strontium hafnium scandium oxide SrHf2Sc3O2 in Imma / ML-r2SCAN+rVV10 / estimated energy band gap: 0.00 eV
calcium tin telluride CaSn4Te5 in Cmmm / ML-r2SCAN+rVV10 / estimated energy band gap: 0.27 eV
La12Mg7Cu2Hg7Pd2 in P1 / ML-DFT-r2SCAN / estimated energy band gap: 0.00 eV
radium scandium telluride RaSc2Te3 in P-3m1 / ML-r2SCAN+rVV10 / estimated energy band gap: 0.00 eV